ML estimates for possibly hypothetical materials (not calculations)

We ran ML-r2SCAN with hybrid band edges on amorphous Dy0.7La0.3O1.5 on GaN (remark: a learned potential made the glass; this method failed a lab check; 4f levels left out) and found that its electron injection barrier is 1.45 eV.
When the GaN/a-Hf$_{0.9}$Zr$_{0.1}$O$_{1.71}$N$_{0.19}$ interface is calculated with ML-r2SCAN with hybrid band edges (remark: a learned potential made the glass; this method failed a lab check), the electron injection barrier is 1.52 eV.
When the Ge/a-Sn$_{0.8}$Lu$_{0.2}$O$_{1.9}$ interface is calculated with ML-r2SCAN with hybrid band edges (remark: a learned potential made the glass; this method failed a lab check), the electron injection barrier is -0.25 eV.
When the InGaAs$_{2}$/a-La$_{0.8}$P$_{0.2}$O$_{1.7}$ interface is calculated with ML-r2SCAN with hybrid band edges (remark: a learned potential made the glass; this method failed a lab check), the electron injection barrier is 3.30 eV.
We ran ML-r2SCAN with hybrid band edges on the InAlAs$_{2}$/a-Y$_{0.8}$Ga$_{0.2}$N$_{1.5}$ interface (remark: a learned potential made the glass; this method failed a lab check) and found that its electron injection barrier is 0.49 eV.
We ran ML-r2SCAN with hybrid band edges on amorphous HfSiO4 on Si3Ge (remark: a learned potential made the glass; this method failed a lab check) and found that its electron injection barrier is 2.38 eV.
We ran ML-r2SCAN with hybrid band edges on the 4H-SiC/a-Hf$_{0.6}$N$_{0.4}$O$_{1.8}$ interface (remark: a learned potential made the glass; this method failed a lab check) and found that its electron injection barrier is 0.49 eV.
When the GaN/a-Si$_{0.7}$Mg$_{0.3}$O$_{1.7}$ interface is calculated with ML-r2SCAN with hybrid band edges (remark: a learned potential made the glass; this method failed a lab check), the electron injection barrier is 3.55 eV.
When amorphous Ti0.7Ga0.3O1.85 on monolayer WS2 is calculated with ML-r2SCAN with hybrid band edges (remark: a learned potential made the glass; this method failed a lab check), the electron injection barrier is 0.30 eV.
When the MoSe$_{2}$ monolayer/a-Be$_{2}$Ta$_{2}$O$_{7}$ interface is calculated with ML-r2SCAN with hybrid band edges (remark: a learned potential made the glass; this method failed a lab check), the electron injection barrier is 1.26 eV.
We ran ML-r2SCAN with hybrid band edges on the WSe$_{2}$ monolayer/a-La$_{0.9}$Y$_{0.1}$O$_{1.5}$ interface (remark: a learned potential made the glass; this method failed a lab check) and found that its electron injection barrier is 3.08 eV.
When the 4H-SiC/a-Hf$_{0.6}$Ta$_{0.4}$O$_{2.2}$ interface is calculated with ML-r2SCAN with hybrid band edges (remark: a learned potential made the glass; this method failed a lab check), the electron injection barrier is 0.58 eV.
When the MoSe$_{2}$ monolayer/a-Al$_{0.6}$Sc$_{0.4}$O$_{1.5}$ interface is calculated with ML-r2SCAN with hybrid band edges (remark: a learned potential made the glass; this method failed a lab check), the electron injection barrier is 2.14 eV.
When the Ga$_{2}$AsP/a-B$_{0.7}$Si$_{0.3}$ON$_{0.43}$ interface is calculated with ML-r2SCAN with hybrid band edges (remark: a learned potential made the glass; this method failed a lab check), the electron injection barrier is 3.54 eV.
We ran ML-r2SCAN with hybrid band edges on the InAs/a-Sc$_{0.7}$Si$_{0.3}$O$_{1.65}$ interface (remark: a learned potential made the glass; this method failed a lab check) and found that its electron injection barrier is 3.88 eV.
When amorphous SmHoO3 on GaN is calculated with ML-r2SCAN with hybrid band edges (remark: a learned potential made the glass; this method failed a lab check; 4f levels left out), the electron injection barrier is 1.25 eV.
When amorphous Be0.6Hf0.4O1.4 on 4H-SiC is calculated with ML-r2SCAN with hybrid band edges (remark: a learned potential made the glass; this method failed a lab check), the electron injection barrier is 1.33 eV.
When the MoSe$_{2}$ monolayer/a-Zr$_{0.6}$La$_{0.4}$O$_{1.8}$ interface is calculated with ML-r2SCAN with hybrid band edges (remark: a learned potential made the glass; this method failed a lab check), the electron injection barrier is 2.62 eV.
We ran ML-r2SCAN with hybrid band edges on the SiGe/a-Hf$_{0.7}$Ga$_{0.3}$O$_{1.85}$ interface (remark: a learned potential made the glass; this method failed a lab check) and found that its electron injection barrier is 1.65 eV.
When amorphous Dy0.8Zn0.2O1.4 on 4H-SiC is calculated with ML-r2SCAN with hybrid band edges (remark: a learned potential made the glass; this method failed a lab check; 4f levels left out), the electron injection barrier is -0.46 eV.
When the SiGe$_{3}$/a-Al$_{0.8}$P$_{0.2}$O$_{1.7}$ interface is calculated with ML-r2SCAN with hybrid band edges (remark: a learned potential made the glass; this method failed a lab check), the electron injection barrier is 3.04 eV.
When amorphous Ca0.6Ba0.4O1 on GaN is calculated with ML-r2SCAN with hybrid band edges (remark: a learned potential made the glass; this method failed a lab check), the electron injection barrier is 0.96 eV.
When the 4H-SiC/a-Dy$_{0.9}$Si$_{0.1}$O$_{1.55}$ interface is calculated with ML-r2SCAN with hybrid band edges (remark: a learned potential made the glass; this method failed a lab check; 4f levels left out), the electron injection barrier is 0.23 eV.
When the GaSb/a-La$_{0.5}$Sm$_{0.5}$O$_{1.09}$N$_{0.27}$ interface is calculated with ML-r2SCAN with hybrid band edges (remark: a learned potential made the glass; this method failed a lab check; 4f levels left out), the electron injection barrier is 1.51 eV.
When the SiGe$_{3}$/a-ZrMgO$_{3}$ interface is calculated with ML-r2SCAN with hybrid band edges (remark: a learned potential made the glass; this method failed a lab check), the electron injection barrier is 2.28 eV.
When amorphous NbScO4 on GaAs is calculated with ML-r2SCAN with hybrid band edges (remark: a learned potential made the glass; this method failed a lab check), the electron injection barrier is 1.04 eV.
We ran ML-r2SCAN with hybrid band edges on the GaN/a-Ga$_{2}$Sn$_{2}$O$_{7}$ interface (remark: a learned potential made the glass; this method failed a lab check) and found that its electron injection barrier is -0.77 eV.
When the InGaAs$_{2}$/a-Si$_{0.7}$Al$_{0.3}$O$_{1.85}$ interface is calculated with ML-r2SCAN with hybrid band edges (remark: a learned potential made the glass; this method failed a lab check), the electron injection barrier is 4.51 eV.
We ran ML-r2SCAN with hybrid band edges on the 4H-SiC/a-Si$_{0.9}$P$_{0.1}$O$_{1.25}$N$_{0.53}$ interface (remark: a learned potential made the glass; this method failed a lab check) and found that its electron injection barrier is 2.74 eV.
When the Si/a-P$_{0.5}$Ti$_{0.5}$O$_{1.5}$N$_{0.17}$ interface is calculated with ML-r2SCAN with hybrid band edges, after melting in r2SCAN (remark: this method failed a lab check), the electron injection barrier is 0.95 eV.
When amorphous Al0.9Zr0.1O1.13N0.28 on Ge is calculated with ML-r2SCAN with hybrid band edges (remark: a learned potential made the glass; this method failed a lab check), the electron injection barrier is 2.45 eV.
We ran ML-r2SCAN with hybrid band edges on the GaN/a-Hg$_{0.8}$Al$_{0.2}$O$_{1.1}$ interface (remark: a learned potential made the glass; this method failed a lab check) and found that its electron injection barrier is -0.63 eV.